Machine-learning estimates, not calculations

* Fd-3m LiZn(100) on I4/mmm TaNi2(001): estimated r²SCAN+rVV10 work of separation (WoS) 3.6 J/m^2
* Sr(111) on a C49-type TiSi₂(010) substrate: estimated r²SCAN+rVV10 (remark: this method has passed no lab check, and failed one on pairs that react) interfacial cleavage energy 1.8 J/m^2
* cubic LaRu₂(111) on B2 TbMg(111): estimated r²SCAN+rVV10 work of separation (WoS) 3 J/m^2
* V(110) on KCl(001) (rock salt structure): estimated r²SCAN+rVV10 (remark: this method failed a lab check: a work of adhesion's change between two substrates) interfacial cleavage energy 0.4 J/m^2
* P212121 Ag2GeO3(010) on Pbcm PbO(100): estimated r²SCAN+rVV10 work of separation (WoS) 0.6 J/m^2
* bcc K(110) on hcp Os(101̄1): estimated r²SCAN+rVV10 work of separation (WoS) 1.5 J/m^2
* fcc Pd(111) on hexagonal Pd₂Ge(112̄1): estimated r²SCAN+rVV10 work of separation (WoS) 3.5 J/m^2
* fcc Pt(100) on InSe(0001) (P6̄m2): estimated r²SCAN+rVV10 (remark: this method failed a lab check: work of separation) work of separation (WoS) 1.2 J/m^2